Crystal	Symmetry	Theory	Remark	κ$_{min}$ [W/(m K)]
orthorhombic RhIrGe$_{2}$	Pmn2$_{1}$, orthorhombic	ML-r²SCAN	probably metallic, and in good metals electrons carry most of the heat	0.86
monoclinic KBe$_{4}$(BO$_{3}$)$_{3}$	P2/c, monoclinic	ML-r²SCAN	-	2.29
orthorhombic LiNpO$_{3}$	Pnma, orthorhombic	ML-r²SCAN	-	1.02
Ti5Nb4	P-3m1	ML-r²SCAN	probably metallic, and in good metals electrons carry most of the heat	0.744
monoclinic Na$_{3}$LiBe$_{2}$F$_{8}$	C2/c, monoclinic	ML-r²SCAN	-	1.31
Mn8Al4Sn3GeN4	I4/mcm	ML-r²SCAN	probably metallic, and in good metals electrons carry most of the heat	1.08
Ca3Sr2Y2	Cmmm	ML-r²SCAN	probably metallic, and in good metals electrons carry most of the heat	0.317
tetragonal Y$_{2}$Pd$_{4}$CuAs$_{3}$	P$\bar{4}$m2, tetragonal	ML-r²SCAN	probably metallic, and in good metals electrons carry most of the heat	0.633
ZrTa3Co2	Fmm2	ML-r²SCAN	probably metallic, and in good metals electrons carry most of the heat	0.771
cubic La$_{6}$Ni$_{2}$ON	Fm$\bar{3}$m, cubic	ML-r2SCAN+rVV10	probably metallic, and in good metals electrons carry most of the heat	0.547
monoclinic La$_{2}$NiB$_{4}$O$_{10}$	P2$_{1}$/c, monoclinic	ML-r2SCAN+U	-	2.03
BaPd2In2	C2/m	ML-r²SCAN	probably metallic, and in good metals electrons carry most of the heat	0.418
rhombohedral Sr$_{2}$TbSbO$_{6}$	R$\bar{3}$, rhombohedral	ML-r²SCAN	-	1.19
monoclinic Ti$_{4}$Ni$_{2}$Ca$_{5}$	P2/m, monoclinic	ML-r²SCAN	probably metallic, and in good metals electrons carry most of the heat	0.647
monoclinic Cs$_{7}$Y$_{7}$MgCd$_{7}$Te$_{23}$	Pm, monoclinic	ML-r2SCAN+rVV10	-	0.306
Sc3V17In2O42	P2/c	ML-r2SCAN+U	-	1.45